Estimates for ideal, clean interfaces

When Nb(110)/Mg2GeO4(110) is calculated with ML-estimated r2SCAN+rVV10 (remark: this method failed a lab check: work of separation), the work of separation is 2.8 J/m².
When K3P(10-10)/NaNO3(10-11) is calculated with ML-estimated r2SCAN+rVV10, the work of separation is 0.5 J/m².
We ran ML-estimated r2SCAN+rVV10 on Nb(110)/RbDyS2(0001) (remark: this method failed a lab check: work of separation) and found that its work of separation is 0.3 J/m².
When BiTaO4(010)/Mg2Sn(111) is calculated with ML-estimated r2SCAN+rVV10, the work of separation is 1.3 J/m².
When Im-3m Li(111) on P-3m1 Mg3Sb2(10-11) is calculated with ML-estimated r2SCAN+rVV10 (remark: this method failed a lab check: work of separation), the work of separation is 1.1 J/m².
When CoGe(110)/CoAl(110) is calculated with ML-estimated r2SCAN+rVV10, the work of separation is 3.7 J/m².
We ran ML-estimated r2SCAN+rVV10 on Fm-3m NdSe(100) on Im-3m Li(100) and found that its work of separation is 0.8 J/m².
We ran ML-estimated r2SCAN+rVV10 on Ru(0001) on top of BaO-terminated BaTiO3(001) (remark: this method failed a lab check: a work of adhesion's change between two substrates) and found that its work of separation is 0.9 J/m².
When Os(0001) on SrO(001) (rock salt structure) is calculated with ML-estimated r2SCAN+rVV10 (remark: this method failed a lab check: a work of adhesion's change between two substrates), the work of separation is 1 J/m².
We ran ML-estimated r2SCAN+rVV10 on Ir3Ge7(100)/Co2Al9(001) and found that its work of separation is 2.6 J/m².
We ran ML-estimated r2SCAN+rVV10 on Zn2SnO4(010) [spinel (110)]/InAs(110) and found that its work of separation is 1.5 J/m².
We ran ML-estimated r2SCAN+rVV10 on Ni(001) on top of Ni2B(112) (remark: this method has passed no lab check, and failed one on pairs that react) and found that its work of separation is 4.4 J/m².
When Au(001) on top of Al-terminated Ta2AlC(0001) is calculated with ML-estimated r2SCAN+rVV10 (remark: this method has passed no lab check, and failed one on pairs that react), the work of separation is 3.5 J/m².
We ran ML-estimated r2SCAN+rVV10 on Cr(111)/Ra(100) and found that its work of separation is 1.4 J/m².
When P63/mmc Pt2Si3(0001) on P6/mmm NdGa2(0001) is calculated with ML-estimated r2SCAN+rVV10, the work of separation is 3.1 J/m².
When Pmmn Cu3Al(021) on Fm-3m Cu(111) is calculated with ML-estimated r2SCAN+rVV10, the work of separation is 3.4 J/m².